ML-r²SCAN+rVV10 gives hexagonal Sc(OH)3 (space group P6_3/m, hexagonal) a K_0 of 71 GPa.
ML-r²SCAN with HSE06 band edges predicts that YRh on an α-Ga2O3 (11-20) substrate (remark: this method failed a lab check) has a Schottky barrier height for electrons of 0.41 eV.
an ML model of the study of a defect (r²SCAN, against HSE06's band edges) predicts that interstitial Ne (Ne(i)) in orthorhombic Zn2GeAs4 (space group Pnma, orthorhombic) (remark: further charges may be stable) has a ΔE_f of the defect at midgap under optimal growth conditions for its formation of 1.41 eV.
ML-HSE06 + SOC gives Si0.96875Sn0.03125/Si0.4375Ge0.5625 on Si0.5625Ge0.4375(001) (remark: this method failed a lab check) a valence band offset (first layer relative to the second layer) of -0.32 eV.